Machine-learning estimates, not calculations

surrogate r2SCAN+rVV10 predicts that ZrSi(001) on top of Pt(111) has a work of separation of 4.64 J/m².
surrogate r2SCAN+rVV10 gives Sr3BiN(110) on top of SrBi2O4(100) a work of separation of 0.54 J/m².
surrogate r2SCAN+rVV10 gives trigonal Si3N4(10-10) on top of CoF2(100) a work of separation of 3.35 J/m².
surrogate r2SCAN+rVV10 gives Zr2Ni(101) on top of Au(111) a work of separation of 3.78 J/m².
surrogate r2SCAN+rVV10 gives P4/nmm HfSiS(001) on R-3m PdCoO2(01-15) a work of separation of 1.71 J/m².
surrogate r2SCAN+rVV10 predicts that Ba2SnO4(001) on top of cubic SrZrO3(100) has a work of separation of 2.49 J/m².
surrogate r2SCAN+rVV10 gives LaS(100) on top of HfTe3(001) a work of separation of 1.42 J/m².
surrogate r2SCAN+rVV10 gives R-3m CaCN2(11-20) on Fdd2 Ba3P4(010) a work of separation of 0.89 J/m².
surrogate r2SCAN+rVV10 gives SrRuO3(010) on top of CuBr(110) (remark: this method failed a lab check: work of separation) a work of separation of 0.87 J/m².
surrogate r2SCAN+rVV10 gives Pmmn RuB2(001) on Pnma GeSe(100) (remark: this method failed a lab check: work of separation) a work of separation of 2.25 J/m².
surrogate r2SCAN+rVV10 gives TaN(10-10) [P-6m2] on top of NdCd(100) a work of separation of 2.57 J/m².
surrogate r2SCAN+rVV10 gives Ba(110) bonded to B-terminated AlB2(0001) (aluminium diboride structure) (remark: this method has passed no lab check, and failed one on pairs that react) a work of separation of 2.51 J/m².
surrogate r2SCAN+rVV10 gives Ti3AlC(100) on top of YGa2(11-20) a work of separation of 2.91 J/m².
surrogate r2SCAN+rVV10 predicts that Co2B(101) on top of TiIr3(110) has a work of separation of 5.24 J/m².
surrogate r2SCAN+rVV10 gives LuMg(100) on top of Mo2B(001) a work of separation of 3.38 J/m².
surrogate r2SCAN+rVV10 predicts that TiAl(101) bonded to W-terminated WC(0001) (tungsten carbide structure) (remark: this method has passed no lab check, and failed one on pairs that react) has a work of separation of 4.6 J/m².